# A fitted model's guesses for materials that may not exist

ML-DFT-r2SCAN run on Sr2AgAl7 (P-4m2) finished: volume = 22.0 Å^3/atom
ML-DFT-r2SCAN run on Ca3LaS4 (R-3m) finished: mass per unit volume = 3.39 g/cm3
ML-DFT-r2SCAN run on ZrPd4Zn2Sn (P4/mmm) finished: lowest plasmon excitation energy = 12.9 eV
ML-DFT-r2SCAN run on Mn2Pt5Mg (Pbam) finished: Fermi-level spin polarization magnitude = 15.1 %
ML-DFT-r2SCAN run on SrCuMn2Se4 (Cmcm) finished: ρ_0 × λ = 46.5 ×10⁻¹⁶ Ω m²
ML-DFT-r2SCAN run on Ca9V8Mo3Pt (P2/m) finished: Fermi-level spin polarization magnitude = 0.7 %
ML-r2SCAN+rVV10 with HSE06 band edges run on ordered Sb2Se0.75Te2.25 (P-1), Cl_Se, growth conditions most conducive to defect formation (remark: further charges may be stable) finished: E_f(q = 0, E_F = E_VBM) = 0.62 eV
ML-DFT-r2SCAN run on orthorhombic YInO3, (210) slab finished: half the trace of the surface stress tensor (tensile positive) = 1.30 N/m
ML-DFT-r2SCAN run on Pd4Au2Li (C2/m) finished: ρ_0 × λ = 12.7 ×10⁻¹⁶ Ω m²
ML-r2SCAN+rVV10 run on B13H8BrI2NO (P-1) finished: estimated fundamental gap including spin–orbit effects = 2.49 eV
ML-DFT-r2SCAN run on InI(SeI4) (P-1), temperature: 300 K finished: phonon thermal conductivity parallel to c = 0.39 W/m·K
ML-r2SCAN+U run on Mn2FeBaO6 (P1) finished: separation of the two highest valence bands in the VBM spin channel = 0.494 eV
ML-DFT-r2SCAN run on BaPtAsO6 (P312) finished: R at λ = 550 nm = 13.0 %
ML-DFT-r2SCAN run on AcNdIn6O12 (P-3m1) finished: mass per unit volume = 7.19 g/cm3
ML-DFT-r2SCAN run on Tb2Co3Si (P-3m1), neutral V_Co (remark: 4f moments left out) finished: change in total cell magnetization due to one vacancy = 0.585 μB
ML-r2SCAN, against HSE06's band edges run on RbCuHfS3 (Cmcm), H_i finished: depth ΔE of the deepest defect level from the closer of E_c and E_v = 0.457 eV
ML-DFT-r2SCAN run on YPd5Ge (P4/mmm) finished: magnetization M = 0.000 μ_B/atom
ML-DFT-r2SCAN run on Ca2Ti7V6S20 (Cm) finished: Debye velocity = 3.80 km/s
ML-DFT-r2SCAN run on Ca6Zn5Ge (Cmmm) finished: elastic modulus c44 = 37.0 GPa
ML-DFT-r2SCAN run on LaCo6BiAs3 (P-6m2) finished: mass per unit volume = 9.1 g/cm3
ML-DFT-r2SCAN run on Fe2GaB (Imm2) finished: interband contribution to ε_2 at 1.25 eV = 22.5
ML-DFT-r2SCAN run on Zr3Sb (I4/mmm) finished: elastic modulus c44 = 56.3 GPa
ML-DFT-r2SCAN run on YWC2 (P63/mmc) finished: interband ε_2 averaged over 800–2500 nm = 14.9
ML-DFT-r2SCAN run on Sr4PtO6 (R-3c) finished: gravimetric heat capacity at constant volume (298 K) = 0.359 kJ/(kg K)
ML-DFT-r2SCAN run on Sb4Ga4Al (I4/mmm) finished: minimum unscreened ħω_p over polarizations = 5.87 eV
ML-r2SCAN+rVV10 with HSE06 band edges run on P63/mmc Mo2GaC(0001) on Pnma Ca2Si(100) (remark: this method failed a lab check) finished: φ_Bp = 0.58 eV
ML-DFT-r2SCAN run on ScHf2Zn3 (P4/mmm) finished: elastic modulus c44 = 80.4 GPa
ML-r2SCAN+rVV10 with HSE06 band edges run on cubic SiGe(110) on top of sulvanite-type Cu3TaTe4(110) finished: CBM of SiGe relative to Cu3TaTe4 = -0.12 eV
ML-DFT-r2SCAN run on Ho4AgSeS2 (P2/m) finished: shear wave velocity = 2.14 km/s
ML-r2SCAN+rVV10 run on amorphous Al46In44Zn10 oxide (remark: a learned potential made the glass) finished: average bond distance = 1.989 Å
ML-DFT-r2SCAN run on NaMgH3 (P63/mmc) finished: energy separation between the two highest valence bands = 0.582 eV
ML-r2SCAN shifted to the HSE06 gap run on Y3ScO6 (Pccn) finished: ideal solar conversion efficiency of a 0.5 micron thick PV cell without phonon-assisted absorption = 0.0 %